Surrogate-model predictions

formula & symmetry & case & method & migration barrier [eV] \\
\hline
TiO2 & I41/amd & Ta on interstitial sites, q = +5, anatase & ML-predicted r2SCAN & 2.34 \\
silicon & - & B(i) [+3] & surrogate HSE06 & 0.44 \\